Compound	Method	Remark	Result
glassy Zr0.42Ba0.22Hf0.19Al0.17O1.7	ML-r2SCAN+rVV10	a learned potential made the glass	formation energy relative to the pure elements -3.54 eV per atom
largely disordered Zr3Ir on amorphous ZrO2	ML-r²SCAN	a learned potential made the glass; this method failed a lab check	effective gate work function φm,eff 3.61 eV